Estimates, from a fitted model

For each compound: ML-estimated elastic constant C44 [GPa]; ML-estimated average volume per atom [Å³ per atom]; ML-estimated highest phonon frequency [cm-1]
Tl<sub>0.8</sub>Na<sub>0.2</sub>CdF<sub>3</sub> (space group Pm-3m, cubic) is 17.6, 16.34, 433
CuH<sub>2</sub> is 29.1, 7.43, 1763
Ti3Sn2 is 55, 19.12, 317
Os<sub>0.67</sub>Ru<sub>0.33</sub> is 245, 13.86, 233
Nd<sub>3</sub>NiGe<sub>6</sub>C<sub>2</sub> is 55, 18.18, 472
Ta<sub>3</sub>Ga<sub>3</sub>Co<sub>7</sub> is 120, 13.00, 243
ZnF is 24.4, 13.76, 378
LaTeNi<sub>4</sub> (space group P6/mmm, hexagonal) is 47.0, 16.39, 252